Sc3Tl2InAs6S24 in I-4m2 was studied in ML-HSE06 hybrid DFT, where its estimated band gap equals 2.41 eV.

The (001) face of AgAl(SeO4)2 in C2/m was studied in ML-r2SCAN meta-GGA, where its surface formation energy equals 0.38 J m-2.

Within ML-r2SCAN meta-GGA, largely disordered CaPb on amorphous Al2O3 with 4.5 O/nm² between them (remark: a learned potential made the glass) is found to have a work per unit area to separate the interface without relaxation of 2.73 J m-2.

Within ML-r2SCAN meta-GGA, LaRhGa in P-6m2 is found to have a shear modulus of 14.5 GPa.

amorphous Si69Y23Al8 oxide was studied in ML-r2SCAN meta-GGA (remark: a learned potential made the glass), where its zero-frequency dielectric constant equals 6.86.

K2Tl4Pb9I24 in P-1 was studied in ML-r2SCAN+rVV10 (remark: without LO-TO splitting), where its ω_max(Γ) equals 131 cm-1.

Ag4Fe2Mo3O14 in P6_3/mmc was studied in ML-r2SCAN+U (remark: without LO-TO splitting), where its ω_max(Γ) equals 941 cm-1.

Within ML-r2SCAN on a learned potential's paths, Sc migration by the interstitial mechanism in ScMn7Fe5 in Cm (path: the easiest) is found to have an Em of 0.82 eV.

The (112) face of HoPd5B in P4/mmm was studied in ML-r2SCAN meta-GGA, where its surface formation energy equals 1.67 J m-2.

Within ML-r2SCAN+rVV10, iridium trifluoride (01-12)/LiRhO2(0001) (remark: this method failed a lab check) is found to have a work of separation of 1.28 J m-2.

The (011) face of CeMnRuB6 in C2/m was studied in ML-r2SCAN meta-GGA, where its surface formation energy equals 2.30 J m-2.

Within ML-r2SCAN meta-GGA, Tm(HTeO2)3 in R3m (remark: without LO-TO splitting) is found to have an ω_max(Γ) of 3005 cm-1.

a-Al2O3 with a Cu3Zn metal gate was studied in ML-r2SCAN meta-GGA (remark: a learned potential made the glass), where its work per unit area to separate the interface without relaxation equals 0.97 J m-2.

Within ML-r2SCAN meta-GGA, the (107) surface of MnPd2Ag in I4/mmm is found to have a surface formation energy of 1.46 J m-2.

Within ML-r2SCAN+U and HSE06, Cu3B4V6O24 in P-42c is found to have a low-frequency dielectric constant of 9.2.

CaGaO2Cl in C2/m was studied in ML-r2SCAN meta-GGA, where its low-frequency dielectric constant equals 8.4.